Estimates, from a fitted model

For each compound: ML-estimated Debye characteristic temperature [kelvin]; ML-estimated thermal conductivity [W/(m K)]; ML-estimated hardness [GPa]
RbSnBr3: 130 0.426 0.434
Eu0.0985Sr0.8865Ba0.007VO2.91: 570 5.2 10.6
Ba$_3$Mn$_6$Be$_3$Sb$_8$: 230 2.18 2.59
VGaO$_4$: 510 3.86 8.2
MnSSi: 430 6.6 5.3
DySiO$_3$Cl: 430 4.05 6.4
TaAl$_2$Pt$_5$: 280 12.5 6.0
HfIrAl (P-62c, #190): 250 11.4 9.4
InIr$_2$ (Fd-3m, #227): 240 9.3 6.0
Lu$_{0.64}$Sc$_{0.36}$MnSi: 370 3.68 7.6
ErGa$_{0.2}$Si$_{0.8}$Pt: 270 10.4 7.3
CaAs$_{12}$Ru$_4$: 360 3.48 7.6
SnBr$_3$: 110 0.63 0.52
GaMnCu$_2$: 300 47.5 2.60
Te2Cr3As3: 260 3.97 3.88
Li0.1Na0.9InS2 (I-42d): 250 2.29 1.33
Mn$_3$AlSi: 510 8.2 8.5
DyPPd: 290 2.81 5.0
Y$_3$P: 290 2.00 3.46
Ti$_2$AlO: 590 22.7 4.35
ScAgSe2: 220 1.08 1.44
Na$_2$HfGe$_2$O$_7$: 390 2.61 5.3
MgCu$_3$: 320 202 2.70
Fe2.73Ni0.27P: 410 5.8 8.2
SrCaB5H2BrO10: 490 2.02 4.91
CsBV$_2$F$_8$: 280 1.15 3.30
HfTi$_4$Ir$_2$: 260 5.9 7.0
Tb$_5$Ir$_2$As$_4$: 260 5.6 5.6
Mn(PW)2: 390 16.4 12.0
CaCl$_{1.88}$Br$_{0.12}$: 250 2.02 0.67
Nb$_5$Ga$_2$Al (I4/mcm, #140): 370 14.2 9.9
La0.9Ho0.1: 140 9.0 0.51